# Values estimated by a neural network (not calculations)

We ran ML-r²SCAN+rVV10 shifted to the HSE06 gap on monoclinic tantalum oxytriiodide in C2/m, #12 and found that its refractive index at long wavelengths is 2.5.

We ran ML-r²SCAN+rVV10 with HSE06 band edges on a film of magnesium iodide (01-11) on Bi2Te2S(0001) and found that its conduction offset (film less substrate) is 2.7 eV.